Machine-learning estimates, not calculations

* P42/mnm IrO2(110) on R-3m NiCl2(0001): ML-estimated r²SCAN+rVV10 (remark: this method failed a lab check: work of separation) work of separation W_sep 0.4 J/m2
* P-6m2 TaN(10-10) on P4mm BaTiO3(100): ML-estimated r²SCAN+rVV10 (remark: this method failed a lab check: work of separation) work of separation W_sep 2 J/m2
* P63/mmc Co(0001) on R-3m SrSn2As2(0001): ML-estimated r²SCAN+rVV10 work of separation W_sep 1.4 J/m2
* Pm-3m YbHg(100) on Cmc21 WP2(010): ML-estimated r²SCAN+rVV10 work of separation W_sep 2.6 J/m2
* C15 YRh2(100) on a cubic LaRh2(100) substrate: ML-estimated r²SCAN+rVV10 work of separation W_sep 4.3 J/m2
* monoclinic NbAs2(20-1) on a fcc Au(111) substrate: ML-estimated r²SCAN+rVV10 work of separation W_sep 1.9 J/m2
* monoclinic Pt6Si5(001) on a rhombohedral Ba2BiSbO6(01-12) substrate: ML-estimated r²SCAN+rVV10 (remark: this method failed a lab check: work of separation) work of separation W_sep 1.5 J/m2
* hexagonal Zr5Al3C(0001) on a cubic Fe(100) substrate: ML-estimated r²SCAN+rVV10 work of separation W_sep 3.9 J/m2